Estimates from a network trained on simulations for materials that may not exist (not simulated directly):

## monolayer ZrNCl on ZrTe2
ML-r²SCAN+rVV10 results
unrelaxed work of separation W<sub>sep</sub>: 0.21 J m⁻²

## ML PdSe<sub>2</sub> supported on Ag (110)
ML-r²SCAN+rVV10 results
unrelaxed work of separation W<sub>sep</sub>: 1.00 J m⁻²

## ML SnSe supported on Pt (100)
ML-r²SCAN+rVV10 results
unrelaxed work of separation W<sub>sep</sub>: 2.66 J m⁻²

## monolayer WSSe (Se side down) on RuAl(110)
ML-r²SCAN+rVV10 results
unrelaxed work of separation W<sub>sep</sub>: 1.12 J m⁻²

## monolayer ZrSe2 on Cu(111)
ML-r²SCAN+rVV10 results
unrelaxed work of separation W<sub>sep</sub>: 1.04 J m⁻²

## monolayer InSe on Bi(01-12)
ML-r²SCAN+rVV10 results
unrelaxed work of separation W<sub>sep</sub>: 0.29 J m⁻²

## ML α-In<sub>2</sub>Se<sub>3</sub> (tetrahedral In down) supported on HfN (100)
ML-r²SCAN+rVV10 results
unrelaxed work of separation W<sub>sep</sub>: 2.12 J m⁻²

## ML MoS<sub>2</sub> supported on As (01-12)
ML-r²SCAN+rVV10 results
unrelaxed work of separation W<sub>sep</sub>: 0.38 J m⁻²